Estimated by a model fitted to DFT

Hf0.5Zr0.5O2 in hafnia's polar orthorhombic form, with Hf and Zr in alternate (001) planes, B_Zr substitutional defect with substitutional Sr on the Hf site as its nearest neighbour / surrogate HSE06 (remark: shallow levels aren't counted) / energy of the 0/-1 transition above the valence band top: 1.06 eV
monoclinic HfO2 (P21/c), N on O's site next to interstitial Fe / surrogate HSE06 / pair binding energy (N_O(+2) + Fe_i(+3) → N_O–Fe_i(+5)): -0.61 eV
Si-I, nearest-neighbor pair of a N_i interstitial and titanium substituting for silicon / surrogate HSE06 / binding energy of the -1 complex: 0.75 eV
baddeleyite (ZrO2), substitutional As on the Zr site with the Si-on-Zr substitution as its nearest neighbour / ML-HSE06 / complex binding energy with E_F at mid-gap: 0.66 eV
wurtzite ZnO (P63mc), nearest-neighbour pair of one Si atom in place of a host O atom and one Ta atom in place of a host Zn atom / estimated HSE06 / binding energy of the +3 complex: 0.57 eV
wurtzite AlN, chlorine at a nitrogen site paired with a Cl_i interstitial / ML-estimated HSE06 (remark: shallow levels aren't counted) / thermodynamic +3/+1 level above the valence band: 1.84 eV
diamond, interstitial Zr in charge state +1 / ML-HSE06 / migration barrier: 2.36 eV
wurtzite GaN (P63mc), nearest-neighbour pair of the Sn_Ga substitutional defect and As occupying one Ga site / surrogate HSE06 / binding energy for all-neutral constituents: 0.2 eV
β-Ga2O3, substitutional phosphorus on the gallium sublattice next to a gallium interstitial / estimated HSE06 (remark: shallow levels aren't counted) / E(+5/+3) − E_VBM: 2.25 eV
rhombohedral LaAlO3, As on O's site next to interstitial K / estimated HSE06 / energy lowering upon pairing, As_O(+7) + K_i(+1) → As_O–K_i(+8): -0.78 eV
rock-salt MgO, Hf in place of one Mg atom next to substitutional Ti on the Mg sublattice / ML-predicted HSE06 (remark: shallow levels aren't counted) / ε(+4/+3) above the valence band maximum: 2.13 eV
hexagonal La2O3, 1NN complex of N at a site normally held by O with the N_O substitutional defect / estimated HSE06 (remark: shallow levels aren't counted) / +3/+2 level relative to the VBM: 2.37 eV